Rough figures, taken from calculations and perturbed at random

When the P_Si-P_Si pair in silicon is calculated with approximate HSE06, the charge transition level (+1/0) below the conduction band minimum is 0.81 eV.